# Properties predicted by machine learning (not first-principles results)

When IrTi2Ge2 (C2/m, monoclinic) is calculated with ML-r2SCAN, the heat of formation is -0.7 eV/atom.

We ran ML-r2SCAN+rVV10 on CrInS3 (Pm, monoclinic) and found that its heat of formation is -0.9 eV/atom.

When a neutral Te-site vacancy (VTe) in SnAlLiTe4 (I-4, tetragonal) (tellurium chemical potential at its upper limit) is calculated with ML-r2SCAN+rVV10, the formation energy E_f is 1.6 eV.

When Sn0.4Si0.36Ga0.13Zn0.11Ox glass is calculated with ML-r2SCAN+rVV10 (remark: a learned potential made the glass), the formation energy is -2.2 eV/atom.

When Sc17Al3Pd13W (P1) is calculated with ML-r2SCAN, the heat of formation is -0.8 eV/atom.

We ran ML-RPBE on the (0001) surface of NiRh2Al4 (R-3m) and found that its RPBE ΔE_ads(*O) is -0.1 eV.

When scandium(0001) on top of tantalum nitride (10−10) (tungsten carbide type) is calculated with ML-r2SCAN+rVV10 (remark: this method failed a lab check), the interfacial work of separation is 3.9 J/m2.

We ran ML-r2SCAN+rVV10 on CuGa5Se8 (F-43m) and found that its estimated energy gap is 0.0 eV.

When Zr2CuCsF11 (P-1, triclinic) is calculated with ML-r2SCAN and HSE06, the static dielectric constant ε0 is 8.

We ran ML-r2SCAN on AuSr2Ba6 (Fm-3m, cubic) and found that its K0 is 11 GPa.

When the crystalline TcMo/a-HfO2 interface is calculated with ML-r2SCAN (remark: a learned potential made the glass; this method failed a lab check), the Φm,eff is 4.1 eV.

We ran ML-r2SCAN and r2SCAN+rVV10 on ZnSeCl (P-3m1, trigonal) and found that its static dielectric constant ε0 is 8.

When α-MnB2O4 is calculated with ML-HSE06, the clamped-ion dielectric permittivity ε(∞) is 3.2.

When Zr2Se2S (Immm, orthorhombic) is calculated with ML-r2SCAN, the estimated energy gap is 0.0 eV.

We ran ML-r2SCAN+rVV10 on SrIn2SiBi2 (P-3m1) and found that its heat of formation is -0.2 eV/atom.

When BiPt2Sc5 (001) (I4/mcm, tetragonal) is calculated with ML-r2SCAN, the work function φ is 3.9 eV.

When C6H5NO4S (001) (P21/c, monoclinic) (from the bulk band edges) is calculated with ML-r2SCAN+rVV10, the ionization potential (IP) is 6.6 eV.

When AgCd2Al2RbTe6 (Cc, monoclinic) is calculated with ML-HSE06, the estimated energy gap is 2.0 eV.

When O-terminated diamond(111) with a ZrRu2 overlayer is calculated with ML-r2SCAN, the interfacial energy per unit area (γ_int) is -4.3 J/m2.

We ran ML-HSE06 on Bi2O6C2 (I-42m, tetragonal) and found that its estimated energy gap is 3.6 eV.

We ran ML-r2SCAN on La2(TeO3)3 (P4/mmm) and found that its electronic dielectric permittivity εel (r2SCAN meta-GGA) is 4.1.

We ran ML-r2SCAN on a learned potential's paths on Ge_i migration in CuNbGe (P4/nmm, tetragonal) (path: the easiest) and found that its Em is 0.6 eV.

When gallium antimonide (001) with a tantalum carbide overlayer is calculated with ML-r2SCAN, the interfacial energy per unit area (γ_int) is 1.6 J/m2.

We ran ML-r2SCAN+rVV10 on SnTeS4 (P2/c) and found that its elastic shear modulus is 17 GPa.

We ran ML-DD-RSH-CAM with spin-orbit coupling on CaHfN2 (P-43m) and found that its estimated energy gap is 2.3 eV.

When zirconium silicon selenide/1L-GaTe is calculated with ML-r2SCAN+rVV10, the unrelaxed work of separation W_sep is 0.3 J/m2.

We ran ML-r2SCAN on Ti16Ge4Pt3C4NO12 (I4/mmm, tetragonal) and found that its resistivity ρ at 300 K is 50 μΩ cm.

When Bi2Au2Ba (P21/m, monoclinic) is calculated with ML-r2SCAN+rVV10, the elastic shear modulus is 18 GPa.

When the (0001) surface of CoGa (P63/mmc) is calculated with an ML model of the study of adsorption in HSE06+D4 (starting from r2SCAN's structures), the energy change on oxygen adsorption using the HSE06 hybrid functional with Grimme's D4 dispersion is -0.1 eV.

We ran ML-r2SCAN on CuMgCaH5 (Ama2, orthorhombic) and found that its clamped-ion dielectric permittivity ε(∞) is 4.8.

We ran ML-r2SCAN on Nb2SO4 (Imma, orthorhombic) and found that its electronic dielectric permittivity εel (r2SCAN meta-GGA) is 7.2.

When Fe2Al2Ta2Li2O11 (P1, triclinic) is calculated with ML-r2SCAN, the K0 is 161 GPa.